the Ge (111)–TiPdGe interface was studied in ML-r2SCAN with HSE06 band edges (remark: this method failed a lab check), where its n-type Schottky barrier equals 0.56 eV.
the AlGaN₂ (0001̄)–Sr interface was studied in ML-r2SCAN with HSE06 band edges (remark: this method failed a lab check), where its n-type Schottky barrier equals 2.66 eV.
Within ML-r2SCAN with HSE06 band edges, the c-BN (001)–Ta₃Sn interface (remark: this method failed a lab check) is found to have an n-type Schottky barrier of 3.33 eV.
the BP (110)–Nb₆C₅ interface was studied in ML-r2SCAN with HSE06 band edges (remark: this method failed a lab check), where its n-type Schottky barrier equals 1.23 eV.
the β-Ga₂O₃ (100)–ScIr interface was studied in ML-r2SCAN with HSE06 band edges (remark: this method failed a lab check), where its n-type Schottky barrier equals 0.08 eV.
Within ML-r2SCAN with HSE06 band edges, the H-terminated diamond (110)–MnSi interface (remark: this method failed a lab check) is found to have an n-type Schottky barrier of 4.91 eV.
Within ML-r2SCAN with HSE06 band edges, the ZnTe (001)–TaNi₃ interface (remark: this method failed a lab check) is found to have an n-type Schottky barrier of 1.42 eV.
Within ML-r2SCAN with HSE06 band edges, the diamond (100)–Ta₅Si₃ interface (remark: this method failed a lab check) is found to have an n-type Schottky barrier of 4.17 eV.